Machine-learning estimates, not calculations

Calculations on I4/mmm ZrAl3(001) on Pm-3n W(100) with ML-estimated r2SCAN+rVV10 yield an ideal work of separation (W_sep) of 4.35 J/m2. Calculations on a film of V₃Ge(100) [Pm-3n] on Cu(100) [Fm-3m] with ML-estimated r2SCAN+rVV10 yield an ideal work of separation (W_sep) of 3.19 J/m2. Calculations on a film of TiAlN₂(001) [P4/mmm] [rock salt (100)] on Ba₃GeO(010) [Pnma] with ML-estimated r2SCAN+rVV10 (remark: this method failed a lab check: work of separation) yield an ideal work of separation (W_sep) of 0.82 J/m2. Calculations on a film of Pd₃P₂S₈(0001) [P-3m1] on RbBr(100) [Fm-3m] with ML-estimated r2SCAN+rVV10 yield an ideal work of separation (W_sep) of 0.12 J/m2.